Estimated by a model fitted to DFT

At the estimated HSE06 level, the 1NN complex of La at a site normally held by Hf with one O atom in an interstitial position in monoclinic HfO2 shows a binding energy in the neutral charge state of 1.09 eV. According to ML-HSE06, interstitially diffusing Mo in charge state +6 in α-Al2O3 has a rate-limiting migration barrier of 4.78 eV. According to estimated HSE06, Ge on Zr's site next to Sn on Zr's site in m-ZrO2 (remark: shallow levels aren't counted) has a CBM-referenced depth of ε(0/-2) of 1.48 eV. At the ML-HSE06 level, Zr occupying one Ga site immediately neighbouring C on the Ga sublattice in β-Ga2O3 (remark: shallow levels aren't counted) shows a transition level for +3/+2 relative to the VBM of 0.1 eV. At the ML-estimated HSE06 level, the P-on-Si substitution in the first coordination shell of substitutional S on the C site in 3C-SiC shows a neutral binding energy of -0.18 eV.